Values estimated by a neural network for real and hypothetical materials (not simulated directly)

With ML-r2SCAN+rVV10, we obtain for rhombohedral Ba3Hf2TeSe3S4 in R3 a Debye temperature of the mean phonon frequency of 279 K.
Calculations on Sr6ScCr(NdO3)6 in R-3 with ML-r2SCAN+U and HSE06 yield an electronic polarisability of 53.2 Å³ per formula unit.